tetragonal In5Ga2Cu5Ag6Pt6 [P4/nmm, #129]
functional: ML-DFT (r2SCAN)
K0: 137 GPa

Hg2Cd3Se5 [C2], Se vacancy, in the growth that favours it most
functional: ML-r2SCAN+rVV10 with HSE06 band edges
remark: further charges may be stable
energy of defect formation with the Fermi level at the gap centre: 1.04 eV

tetragonal LaCu4Zn2 [I4/mmm, #139]
functional: ML-DFT (r2SCAN)
formation energy: -0.17 eV atom⁻¹

orthorhombic Y3Pd4Zn2 [Amm2, #38]
functional: ML-DFT (r2SCAN)
K0: 100 GPa